formula & symmetry & system & method & remark & valence band maximum below the vacuum level [eV] \\
\hline
orthorhombic Rb2LiGaSb2 (rubidium lithium gallium antimonide) & #64 & (221)-oriented surface & ML-r2SCAN meta-GGA & - & 3.21 \\
YTa3Pd2MoS12 & P21/m & (010) surface & ML-r2SCAN+rVV10 & - & 5.36 \\
triclinic Ga2Ge2O7(10-1) surface & #2 & - & ML-r2SCAN meta-GGA & - & 7.95 \\
GaAl4As5 & C2221 & (130) surface & ML-r2SCAN+rVV10 & - & 5.54 \\
MgGeP2O8 & Cmm2 & (100) surface & ML-r2SCAN meta-GGA & - & 8.47 \\
rhombohedral Ba2CdTeO6(0001) surface & #148 & - & ML-r2SCAN meta-GGA & - & 4.64 \\
monoclinic SrCaYAgHg2O6(100) surface & #11 & - & ML-r2SCAN meta-GGA & - & 5.23 \\
triclinic BiRuO4 (bismuth ruthenium oxide) & #2 & (010)-oriented surface & ML-r2SCAN meta-GGA & - & 5.20 \\
monoclinic Na2BeSnO4 (sodium beryllium tin oxide) & #7 & (010)-oriented surface & ML-r2SCAN+rVV10 & - & 5.59 \\
tetragonal NiHfO3 (nickel hafnium oxide) & #87 & (121)-oriented surface & ML-r2SCAN meta-GGA & - & 5.80 \\
orthorhombic K3MoN3 (potassium molybdenum nitride) & #36 & (100)-oriented surface & ML-r2SCAN meta-GGA & - & 1.72 \\
tetragonal CeNCl(112) surface & #129 & - & ML-r2SCAN meta-GGA & - & 5.42 \\
orthorhombic Ag2NbO3(OH) & #62 & (101)-oriented surface & ML-r2SCAN+rVV10 & - & 5.70 \\
RbZnCl3 & Cmc21 & (010) surface & ML-r2SCAN+rVV10 & - & 6.95 \\
cubic TiPdGe (titanium palladium germanide) & #216 & (110)-oriented surface & ML-r2SCAN+rVV10 & - & 4.36 \\
cubic Tl3BiSe3 (thallium bismuth selenide) & #198 & (100)-oriented surface & ML-r2SCAN+rVV10 & - & 4.76 \\
monoclinic LaBiTc2O10 (lanthanum bismuth technetium oxide) & #7 & (010)-oriented surface & ML-r2SCAN meta-GGA & - & 7.82 \\
orthorhombic K3NbS4 (potassium niobium sulfide) & #43 & (110)-oriented surface & ML-r2SCAN+rVV10 & - & 4.89 \\
CuMg(ONa)3 & P212121 & (100) surface & ML-r2SCAN+U+rVV10 & - & 3.30 \\
orthorhombic CsMg3GaP14 (cesium magnesium gallium phosphide) & #19 & (100)-oriented surface & ML-r2SCAN meta-GGA & - & 4.45 \\
tetragonal LaYMgO4 (lanthanum yttrium magnesium oxide) & #91 & (210)-oriented surface & ML-r2SCAN meta-GGA & - & 4.78 \\
monoclinic C8H16(111) surface & #14 & - & ML-r2SCAN meta-GGA & - & 7.07 \\
orthorhombic Be5Te4Se(001) surface & #44 & - & ML-r2SCAN+rVV10 & - & 5.60 \\
triclinic C12H12BIN8Pb(-212) surface & #2 & - & ML-r2SCAN+rVV10 & - & 6.00 \\
hexagonal KLiS (potassium lithium sulfide) & #194 & (10-10)-oriented surface & ML-r2SCAN meta-GGA & - & 3.26 \\
orthorhombic Na2HP(100) surface & #63 & - & ML-r2SCAN meta-GGA & - & 2.90 \\
tetragonal Rb2Na4Pr3As3Se12(103) surface & #111 & - & ML-r2SCAN+rVV10 & 4f levels left out & 4.46 \\
RbK2Ag3As2 & R-3m & (0001) surface & ML-r2SCAN+rVV10 & - & 2.49 \\
monoclinic Na2B2Se7(311) surface & #15 & - & ML-r2SCAN meta-GGA & - & 5.21 \\
Ho2Sn2O7 & Fd-3m & (111) surface & ML-r2SCAN meta-GGA & 4f levels left out & 5.94 \\
Fe3RuO6 & C2 & (10-1) surface & ML-r2SCAN meta-GGA & - & 4.98 \\
rhombohedral AgCTeO3F3(0001) surface & #148 & - & ML-r2SCAN+rVV10 & - & 6.26 \\